* 1L-α-In₂Se₃ (octahedral In down) on a Ti₂CCl₂ electrode: ML-r²SCAN+rVV10 unrelaxed work of separation 0.24 J/m²
* monolayer MoSSe (S side down) on NiTe2: ML-r²SCAN+rVV10 unrelaxed work of separation 0.30 J/m²
* 1L-ZrS₂ on a NiSi₂(110) electrode: ML-r²SCAN+rVV10 unrelaxed work of separation 0.39 J/m²
* monolayer GaS on Cu(100): ML-r²SCAN+rVV10 unrelaxed work of separation 0.71 J/m²
* 1L-GeSe on an Y(0001) electrode: ML-r²SCAN+rVV10 unrelaxed work of separation 4.29 J/m²
* 1L-HfS₂ on an Os(0001) electrode: ML-r²SCAN+rVV10 unrelaxed work of separation 1.40 J/m²
* 1L-ZrSe₂ on a ZrSiTe electrode: ML-r²SCAN+rVV10 unrelaxed work of separation 0.27 J/m²
* 1L-phosphorene on a Ti₃C₂Cl₂ electrode: ML-r²SCAN+rVV10 unrelaxed work of separation 0.26 J/m²
* monolayer MoSSe (S side down) on Rh(100): ML-r²SCAN+rVV10 unrelaxed work of separation 1.87 J/m²
* monolayer ZrNCl on ZrSiS: ML-r²SCAN+rVV10 unrelaxed work of separation 0.24 J/m²
* 1L-WSi₂N₄ on a Zn(0001) electrode: ML-r²SCAN+rVV10 unrelaxed work of separation 0.38 J/m²
* 1L-PbI₂ on a Ru(112̄0) electrode: ML-r²SCAN+rVV10 unrelaxed work of separation 1.76 J/m²